Properties predicted by machine learning for possibly hypothetical materials

ML-r2SCAN meta-GGA gives CrCu6Te2 (I4mm, tetragonal) an unscreened plasma frequency of 3.12 eV.
ML-r2SCAN+rVV10 predicts that Rb2TeI6 (P4/mbm, tetragonal) has a m_h of 1.27 m_e.
an ML model of the study of a defect (r2SCAN+rVV10, against HSE06's band edges) gives arsenic-site lutetium in As$_{2}$Te$_{2}$Se (R$\bar{3}$m, rhombohedral) (remark: further charges may be stable) an E_form (mid-gap Fermi level, growth conditions favoring the defect) of 0.49 eV.
ML-r2SCAN with HSE06 band edges predicts that Rh replacing Mo (RhMo) in Bi2Mo3O12 (P21/c, monoclinic) (in the growth that favours it most) (remark: further charges may be stable) has a formation energy (E_F = E_g/2) of 3.25 eV.
an ML model of the study of adsorption in HSE06+D4 (starting from r2SCAN's structures) predicts that the (201) surface of Fe7Pd3 (C2/m) has an energy of adsorption of hydrogen from D4-corrected HSE06 of -0.75 eV.
ML-DFT-LDA predicts that a Nb7Ga3NiPd12(2 0 -1) slab (P2/m, monoclinic) has a γ_surf of 2.10 J/m^2.
ML-r2SCAN meta-GGA gives Zn3(VO4)2 (P21/c, monoclinic) a static ε_r of 12.0.
ML-r2SCAN meta-GGA predicts that MgTaO3F (P-3m1) has a m_h of 4.3 m_e.